Values estimated by a neural network for known or invented materials (not calculations).

ML-r2SCAN+rVV10 predicts that Mg2CdZnSe4 (I-42m) (at 300 K) has a τ_median of heat-conducting phonons of 49 ps. ML-r²SCAN gives Er2Zr18TaCrCu2 (Cmmm) a universal anisotropy index (5G_V/G_R + K_V/K_R − 6) of 0.5. ML-r²SCAN predicts that Sc2GeSe (P6_3/mmc) has a F_vib(600 K) of -141 meV atom⁻¹. ML-r²SCAN gives Sc14TiSn7HgRu14 (P4mm) a wavelength at the reflectance minimum of 498 nm. ML-r²SCAN gives Mn6BiO8 (Fm-3m) a vibrational energy at 0 K of 51 meV atom⁻¹. ML-r2SCAN + spin-orbit coupling predicts that Rb2TeClF5 (P21/c) has a r²SCAN bandgap including SOC of 5.0 eV. ML-r²SCAN gives La2Ir4ZnGa3 (P-4m2) a daylight transmittance of a 10 nm film of 19 %. ML-r²SCAN gives Al2Ta3Ni (R-3m) a modulus of elasticity of 230 GPa. ML-DD-RSH-CAM predicts that a La-on-Sr substitution (LaSr) in Sr3Zn4Mo2O10 (C2) (remark: further charges may be stable) has a (1+/0) charge transition level below the CBM of 0.4 eV. ML-r²SCAN predicts that Ti3Ni2Au (P-3m1) has an imaginary part of the interband dielectric function at 2 eV of 13. ML-r²SCAN predicts that Sc4Cr6Co15Ir5Pt10 (F222) has a largest atom-resolved magnetic moment of 2.6 μ_B. ML-r2SCAN with HSE06 band edges gives a Sb-on-Ge substitution (SbGe) in Ag2CdGeS4 (Pmn2_1) (in the growth that favours it most) (remark: further charges may be stable) a formation energy (charge +1, Fermi level at VBM) of -0.2 eV.